Approximate values from a learned model for real and hypothetical materials (not first-principles results).

A (0 1 0)-oriented surface of SrLaNiRuO6 (space group Pc, monoclinic) was studied in ML-r2SCAN, where its ionisation energy equals 5.3 eV.
a Cu3Sn(001)/gallium arsenide (110) stack was studied in ML-r2SCAN+rVV10 with HSE06 band edges (remark: this method failed a lab check), where its electron barrier height equals 0.7 eV.
A (3 0 1)-oriented surface of La2CoBe2 (space group P4/mbm, tetragonal) was studied in ML-r2SCAN, where its electron work function equals 2.7 eV.
MgAg2Zn4 (space group Cm, monoclinic) was studied in ML-r2SCAN, where its estimated energy band gap equals 0.0 eV.
Within ML-LAK, NaBaP (space group P6_3/mmc, hexagonal) is found to have an estimated energy band gap of 1.7 eV.
the Hg0.25Mg0.75S0.375Se0.3125Te0.3125/Al0.625Ga0.375As0.5625Sb0.4375 heterojunction, coherently strained to (001)-oriented In0.8125Ga0.1875As was studied in ML-HSE06 + SOC (remark: this method failed a lab check), where its E_c(Al0.625Ga0.375As0.5625Sb0.4375) - E_c(Hg0.25Mg0.75S0.375Se0.3125Te0.3125) equals 0.6 eV.
A (0 0 1)-oriented surface of C2H10CdBr4Fe2 (space group P2_1/c, monoclinic) (from the bulk band edges) was studied in ML-HSE06, where its ionisation energy equals 6.0 eV.
Within ML-r2SCAN+rVV10, melt-quenched amorphous Se-Te-As (22 at.% Te and 21 at.% As, balance Se) (remark: a learned potential made the glass) is found to have a Young's modulus of 15 GPa.
ordered Ta0.5Nb0.5Mo7 (space group Cmmm, orthorhombic) was studied in ML-r2SCAN, where its ΔE_f equals -0.1 eV per atom.
K4Cu3F10 (space group I4/mmm) was studied in ML-r2SCAN, where its bare plasma frequency ω_pl equals 1.7 eV.
Within ML-r2SCAN, LaCu2Ag (space group Cmm2, orthorhombic) is found to have an estimated energy band gap of 0.0 eV.
amorphous Hf63Al19Si18 oxide was studied in ML-r2SCAN+rVV10 (remark: a learned potential made the glass), where its density equals 7.2 g cm⁻³.
Na2AgO2 (space group R-3m) was studied in ML-HSE06, where its estimated energy band gap equals 0.2 eV.
The (11-1) surface of Na2Ag2PaTe4 (space group C2/m) was studied in ML-r2SCAN+rVV10, where its ionisation energy equals 4.3 eV.
melt-quenched amorphous Si21.9Zr9.4Al7.8O34.1N26.8 was studied in ML-r2SCAN+rVV10 (remark: a learned potential made the glass), where its density equals 3.6 g cm⁻³.
VNi3 on InGaAs2(110) was studied in ML-r2SCAN, where its interfacial energy equals 0.9 J/m2.
Within ML-r2SCAN+rVV10, Ag2ScSbO5 (space group C2/c, monoclinic) is found to have an average electron effective mass of 0.4 m0.
Within ML-HSE06, Na2Mg3Ni3F14 (space group C2/m, monoclinic) is found to have an estimated energy band gap of 6.3 eV.
Sc2HfN3 (space group R-3m, rhombohedral) was studied in ML-r2SCAN, where its ΔE_f equals -2.1 eV per atom.
A Va_Ti (q = 0) center in ZrTiVMn3 (space group P6_3mc, hexagonal) (under titanium-rich conditions) was studied in ML-r2SCAN, where its formation enthalpy equals 3.5 eV.
The (110) surface of VCoFe2 (space group Cmcm) was studied in ML-r2SCAN, where its surface energy σ equals 2.6 J/m2.
melt-quenched amorphous S-Si-Se (27 at.% Si and 20 at.% Se, balance S) was studied in an ML model of a learned potential, where its density equals 2.1 g cm⁻³.
Within ML-r2SCAN+rVV10, the niobium(110)/1L tin disulfide junction is found to have a W_ad (unrelaxed) of 8.5 J/m2.
The (0001) surface of Mn7As7P5N5 (space group P63/m) was studied in ML-r2SCAN, where its surface energy σ equals 0.5 J/m2.